Estimates, from a fitted model

For each compound: ML-estimated ΔH_f [eV/atom]; ML-estimated Vickers hardness H_V [gigapascals]; ML-estimated heat conductivity [W/(m K)]
AgNH2 = 0.08 1.33 2.10
platinum(IV) bromide (PtBr4) = -0.36 1.09 1.39
nickel manganese silicide (Ni2MnSi) = -0.44 3.95 27.5
KHCl2 = -1.5 0.262 1.74
AgH6SeO7 = -0.8 1.68 1.39
KEuAs10Pb6O27 = -1.6 3.05 1.50
Ba3In intermetallic = -0.30 0.76 2.16
SrYb2Se4 = -2.1 2.22 1.39
AuI3 (R-3) = -0.05 0.71 0.67
Zn3Br2O2 = -1.5 1.97 2.35
YIn2 intermetallic = -0.56 2.06 16.1
sodium thallium cobalt chloride (NaTl3CoCl6) = -1.2 0.68 0.472
calcium cadmium silicide (CaCdSi) = -0.42 3.60 2.61
CoClO = -1.0 4.28 6.2
cesium iron lead bromide (Cs6Fe4Pb3Br30) = -1.1 0.81 0.51
potassium tetrasulfide (KS2) = -0.80 0.90 1.28